Estimated by a model fitted to DFT

- Hf3Si2(110) [P4/mbm]/BaTiO3(11-20) [R3m]: ML-predicted r2SCAN+rVV10 (remark: this method failed a lab check: work of separation) separation work 2.69 J m-2
- PtTe(0001) [R-3m]/TaNi3(100) [Pmmn]: ML-predicted r2SCAN+rVV10 separation work 2.09 J m-2
- Fd-3m LaMg2(110) on F-43m GaSb(110): ML-predicted r2SCAN+rVV10 (remark: this method failed a lab check: work of separation) separation work 1.89 J m-2
- Fm-3m Fe3Si(100) on P4/mmm CuAu(101): ML-predicted r2SCAN+rVV10 separation work 3.27 J m-2
- R-3m B(11-20) on P-3m1 MgI2(0001): ML-predicted r2SCAN+rVV10 separation work 0.19 J m-2
- Pnma CaZrO3(010) on Cmce Ba2PdF6(100): ML-predicted r2SCAN+rVV10 separation work 1.48 J m-2
- Pt(110) [Fm-3m]/AgInS2(110) [I-42d]: ML-predicted r2SCAN+rVV10 (remark: this method failed a lab check: work of separation) separation work 2.17 J m-2
- Hf5Si3(10-10) [P63/mcm]/Cu2SnS3(010) [Cc]: ML-predicted r2SCAN+rVV10 (remark: this method failed a lab check: work of separation) separation work 3.31 J m-2
- ScB12(111) [Fm-3m]/MgBr2(0001) [P-3m1]: ML-predicted r2SCAN+rVV10 (remark: this method failed a lab check: work of separation) separation work 0.28 J m-2
- rock salt-structured VN(001) covered by NiAl(110): ML-predicted r2SCAN+rVV10 (remark: this method has passed no lab check, and failed one on pairs that react) ideal work of separation (W_sep) 1.56 J m-2
- MgAg(100) [Pm-3m]/Nb(111) [Im-3m]: ML-predicted r2SCAN+rVV10 separation work 2.8 J m-2
- P4/mbm Ta3B2(100) on Fm-3m RbF(100): ML-predicted r2SCAN+rVV10 (remark: this method failed a lab check: work of separation) separation work 0.69 J m-2
- P-421m BaS3(100) on P63mc InN(0001)B: ML-predicted r2SCAN+rVV10 separation work 1.39 J m-2
- Pt5Se4(001) [P21/c]/PdS(110) [P42/m]: ML-predicted r2SCAN+rVV10 (remark: this method failed a lab check: work of separation) separation work 0.79 J m-2
- Y2BiO2(101) [I4/mmm]/HfTe2(0001) [P-3m1]: ML-predicted r2SCAN+rVV10 separation work 0.73 J m-2
- W(111) [Pm-3n]/TiSi2(001) [Fddd]: ML-predicted r2SCAN+rVV10 separation work 5.17 J m-2